Estimates, from a fitted model

For each compound: ML-estimated unit-cell parameter c [Å]; ML-estimated highest phonon frequency [wavenumbers]
Cl13 Na1 Zr3 (No. 194) is 14.37 381
Co1 Cu1 O5 Sr1 Y1 (No. 123) is 7.31 667
R-3 CsFeC6N3O3 is 11.18 2232
I4/mmm YAu2As2 is 10.42 206
P63 La3MnGaTe7 is 6.68 217
R-3m BaCl2O6 is 9.04 1009
Ba1 Na4 (No. 194) is 10.51 160
Ba1 Co4 Lu1 Sn7 (No. 159) is 8.88 259